Values estimated by a neural network for known or invented materials:

Formula	Space group	Theory	Remark	Result
LaInSiS4	Fmmm	ML-r2SCAN+rVV10	-	predicted band gap 1.68 eV
NiSc₃O₆	#205	ML-r2SCAN+U	-	shear modulus G 78 GPa
crystalline Zr₃AlC₄ electrode on a-SiO₂	-	ML-r2SCAN	a learned potential made the glass; this method failed a lab check	Φ_m,eff 3.58 eV
P-3m1 La2O3(0001) on Fm-3m RbI(100)	-	ML-r2SCAN+rVV10 with HSE06 band edges	-	valence-band edge of La₂O₃ above that of RbI -0.06 eV